Estimated by a model fitted to DFT

Within ML-r²SCAN+rVV10, a film of Ta3Al2C (110) (P4132) on Nb3Si2 (100) (P4/mbm) is found to have a work of separation of 4.19 J m-2. Within ML-r²SCAN+rVV10, a film of CoSn2 (100) (I4/mcm) on IrO2 (110) (P42/mnm) is found to have a work of separation of 2.08 J m-2. Within ML-r²SCAN+rVV10, a film of Ru (10-11) (P63/mmc) on PdHg (101) (P4/mmm) is found to have a work of separation of 3.33 J m-2. Within ML-r²SCAN+rVV10, the interface between W (110) and KCl (110) (rock salt structure) (remark: this method failed a lab check: a work of adhesion's change between two substrates) is found to have a work of separation of 0.58 J m-2.